- CrFeCuAgO4 (P2/m): ML-HSEsol formation energy -1.48 eV per atom
- C10H2I2O2S2 (P-3): ML-r2SCAN+rVV10 formation energy 0.06 eV per atom
- AlMgLa2N (P4/mmm): ML-r2SCAN formation energy -0.76 eV per atom
- SrLaAlGaSi3Ag2 (Fmmm): ML-r2SCAN formation energy -0.42 eV per atom
- Cu5TeS3 (Pnma): ML-r2SCAN formation energy -0.18 eV per atom
- LaTl2NF6 (R3): ML-r2SCAN+U formation energy -2.64 eV per atom
- Mg5AgTi6 (Immm): ML-r2SCAN formation energy 0.06 eV per atom
- La6PtSe3Zr2 (P3m1): ML-r2SCAN+rVV10 formation energy -1.25 eV per atom
- MgMn6ZrGe5 (P-6m2): ML-r2SCAN formation energy -0.27 eV per atom
- SnCo5Pt6 (Immm): ML-r2SCAN formation energy -0.17 eV per atom
- TaSnAlO6 (Pnc2): ML-r2SCAN+rVV10 formation energy -2.81 eV per atom
- Be17Ca12O29 (F-43m): ML-r2SCAN formation energy -3.00 eV per atom
- C7H10BrNO4S (P-1): ML-r2SCAN+rVV10 formation energy -0.37 eV per atom
- Y6C2Te3Se (C2/m): ML-r2SCAN formation energy -1.38 eV per atom
- PtAu2O6 (Pnnm): ML-r2SCAN formation energy -0.20 eV per atom
- Co3OTe (R3): ML-r2SCAN formation energy -0.20 eV per atom